Estimates, from a fitted model

For each compound: ML-estimated refraction index; ML-estimated energy of formation [eV atom⁻¹]; ML-estimated polycrystalline shear modulus [GPa]; ML-estimated Young's modulus [gigapascals]
Rb₀.₀₉Cs₂.₉₁ZnBr₅ = 1.7, -1.8, 6.1, 15
Ca₃SiO₄F₂ = 1.6, -3.7, 50, 120
SbInSe₄ (space group #82) = 3.2, -0.34, 12, 29
Li2Ca2(SO4)3 = 1.6, -2.3, 26, 64
InAl₂N₃ = 2.2, -1.1, 100, 250
NiH₄Cl₂O₂ = 1.7, -1.1, 15, 39
lithium zirconium chloride = 1.8, -2.1, 11, 28
CuFe₃Cs₃I₁₁ = 2.1, -0.9, 6.2, 16